amorphous Ti50Zr37Al13 oxide by ML-r²SCAN+rVV10 (remark: a learned potential made the glass) -> E_form -3.43 eV/atom
amorphous Y61Al31Hf8 oxide by ML-r²SCAN+rVV10 (remark: a learned potential made the glass) -> E_form -3.66 eV/atom
amorphous In15.9Zn13.8Mg7.3Si6O57 by ML-r²SCAN+rVV10 (remark: a learned potential made the glass) -> E_form -2.09 eV/atom
amorphous Si34.8Ca2.2O45.4N17.6 by ML-r²SCAN+rVV10 (remark: a learned potential made the glass) -> E_form -2.37 eV/atom